Surrogate-model predictions

- ScPt3 (111)/NbGa3 (112) interface: surrogate r²SCAN+rVV10 separation work 3.8 J m⁻²
- CoSi2 (110)/LaRh (010) interface: surrogate r²SCAN+rVV10 separation work 2.4 J m⁻²
- P6/mmm TiB2(10-11) on Pm-3n Nb3Pt(110): surrogate r²SCAN+rVV10 separation work 4.5 J m⁻²
- Au (100)/CuGaS2 (110) interface: surrogate r²SCAN+rVV10 (remark: this method failed a lab check: work of separation) separation work 1.1 J m⁻²
- cubic TaN (100)/Na4OI2 (001) interface: surrogate r²SCAN+rVV10 (remark: this method failed a lab check: work of separation) separation work 0.5 J m⁻²
- Re (0001)/FeSe2 (001) interface: surrogate r²SCAN+rVV10 (remark: this method failed a lab check: work of separation) separation work 3.3 J m⁻²
- HfH2 (101)/Nb (110) interface: surrogate r²SCAN+rVV10 separation work 3.4 J m⁻²
- rhombohedral LaAlO3 (01-12)/Y3TaO7 (010) interface: surrogate r²SCAN+rVV10 separation work 2.6 J m⁻²